| formula | theory | remark | work of separation [J/m²] |
|---|---|---|---|
| Sc(0001) on CaSnO3(001) (orthorhombic perovskite structure) | ML-r²SCAN+rVV10 | this method failed a lab check | 4.6 |
| Ni(001) on Mg2SiO4(100) (olivine structure) | ML-r²SCAN+rVV10 | this method failed a lab check | 1.3 |
| Ag(111)/orthorhombic perovskite-structured YAlO<sub>3</sub>(001) | ML-r²SCAN+rVV10 | this method failed a lab check | 0.9 |
| Al(001)/anti-CdI2-structured Ta<sub>2</sub>C(01−12) | ML-r²SCAN+rVV10 | this method failed a lab check | 3.4 |
| Hf(0001)/Mn5Si3-structured Ti<sub>5</sub>Si<sub>3</sub>(10−10) | ML-r²SCAN+rVV10 | this method failed a lab check | 4.0 |
| CuPd(110)/C40-structured TaSi<sub>2</sub>(11−21) | ML-r²SCAN+rVV10 | this method failed a lab check | 3.9 |
| Fe(110)/Mg-terminated cubic perovskite-structured KMgF<sub>3</sub>(001) | ML-r²SCAN+rVV10 | this method failed a lab check | 0.6 |
| Ga(010) on V2C(110) (ζ-Fe2N structure) | ML-r²SCAN+rVV10 | this method failed a lab check | 3.3 |
| Tl(0001)/MoN-terminated δ-MoN-structured MoN(11−20) | ML-r²SCAN+rVV10 | this method failed a lab check | 1.6 |
| Sr(001) on NbB(111) (CrB structure) | ML-r²SCAN+rVV10 | this method failed a lab check | 1.7 |
| CoAl(110)/zircon-structured YVO<sub>4</sub>(100) | ML-r²SCAN+rVV10 | this method failed a lab check | 0.9 |
| Al(111)/Ti-terminated 211 MAX-structured Ti<sub>2</sub>AlC(0001) | ML-r²SCAN+rVV10 | this method failed a lab check | 3.9 |